Properties predicted by machine learning:

CaLa12Al2Ga6Ag3 (space group F-43m) was studied in ML-r2SCAN meta-GGA, where its ωp equals 1.6 eV.
BaCu4SnSb2 (space group P4/mmm) was studied in ML-r2SCAN meta-GGA, where its ωp equals 4.3 eV.
Au10Ir5Sn4Cu2Cr (space group Amm2, orthorhombic) was studied in ML-r2SCAN meta-GGA, where its ωp equals 3.7 eV.
Ru2ErP2 (space group I4/mmm, tetragonal) was studied in ML-r2SCAN meta-GGA, where its ωp equals 4.4 eV.
Within ML-r2SCAN meta-GGA, Ag6Ga2Mn3Y3 (space group Immm, orthorhombic) is found to have an ωp of 2.8 eV.
Within ML-r2SCAN meta-GGA, PtZr3 (space group Pm-3n, cubic) is found to have an ωp of 3.8 eV.
Within ML-r2SCAN, from the Fermi surface, Cu3ScLi3Se11 (space group R-3, rhombohedral) is found to have an average unscreened plasma frequency of 2.2 eV.
SnMnFe2 (space group I4/mcm, tetragonal) was studied in ML-r2SCAN meta-GGA, where its ωp equals 3.7 eV.
Within ML-r2SCAN meta-GGA, Ni7Zn4P6 (space group Im-3m, cubic) is found to have an ωp of 3.1 eV.
Pt6TiEr (space group C2, monoclinic) was studied in ML-r2SCAN meta-GGA, where its ħω_p (r²SCAN) equals 3.4 eV.
AuCu7 (space group Pmmm, orthorhombic) was studied in ML-r2SCAN meta-GGA, where its ωp equals 8.0 eV.
Ta4AuC2 (space group Cmcm) was studied in ML-r2SCAN meta-GGA, where its ωp equals 3.4 eV.